Estimates from a network trained on simulations (not first-principles results):

We ran ML-HSE06 with spin–orbit coupling on the interface of Al0.75Ga0.25As0.6875Sb0.3125 with In0.3125Al0.625Ga0.0625As0.5Sb0.5, pseudomorphic on In0.75Al0.25As(001) (remark: this method failed a lab check) and found that its CBM of In0.3125Al0.625Ga0.0625As0.5Sb0.5 relative to Al0.75Ga0.25As0.6875Sb0.3125 is 0.07 eV. We ran ML-HSE06 with spin–orbit coupling on the interface of Hg0.1875Zn0.8125S0.25Se0.75 with GaAs1−xPx (x = 0.5625), pseudomorphic on Ge(110) (remark: this method failed a lab check) and found that its CBM of GaAs0.4375P0.5625 relative to Hg0.1875Zn0.8125S0.25Se0.75 is 0.46 eV. We ran ML-HSE06 with spin–orbit coupling on the interface of ZnxCd1−xTe (x = 0.1875) with ZnxMg1−xTe (x = 0.0625), pseudomorphic on Cd0.375Mg0.625Te(001) (remark: this method failed a lab check) and found that its CBM of Zn0.0625Mg0.9375Te relative to Zn0.1875Cd0.8125Te is 0.87 eV. When the interface of Si1−xGex (x = 0.90625) with In0.3125Ga0.6875As0.0625P0.9375, pseudomorphic on Al0.125Ga0.875P(001) is calculated with ML-HSE06 with spin–orbit coupling (remark: this method failed a lab check), the CBM of In0.3125Ga0.6875As0.0625P0.9375 relative to Si0.09375Ge0.90625 is 0.19 eV.